Estimates from a network trained on simulations for materials that may not exist:

Task: estimate the ML-r2SCAN meta-GGA result for Ta3Sr on amorphous ZrO2 with 2 O/nm² between them (remark: a learned potential made the glass).
Answer: ideal work of separation with unrelaxed surfaces 3.04 J/m2